ML estimates for materials that may not exist (not first-principles results)

When Zr4SbMo2HO14 (#82) is calculated with ML-r2SCAN+U, the Poisson's coefficient ν is 0.323.

We ran ML-DFT (r2SCAN) on Ag2TlPS4 (I-4) and found that its Poisson's coefficient ν is 0.393.

When Mg5Fe2 (#194) is calculated with ML-DFT (r2SCAN), the Poisson's coefficient ν is 0.246.

When UGeMoPb (#227) is calculated with ML-DFT (r2SCAN), the Poisson's coefficient ν is 0.317.

When Ca3Sn2O4 (#14) is calculated with ML-r2SCAN+rVV10, the Poisson's coefficient ν is 0.262.

We ran ML-DFT (r2SCAN) on Zr2Cr2GaNi4O15 (#55) and found that its Poisson's coefficient ν is 0.304.

When La2AlSi (#38) is calculated with ML-DFT (r2SCAN), the Poisson's coefficient ν is 0.230.

We ran ML-DFT (r2SCAN) on SrCu5Al7 (#44) and found that its Poisson's coefficient ν is 0.213.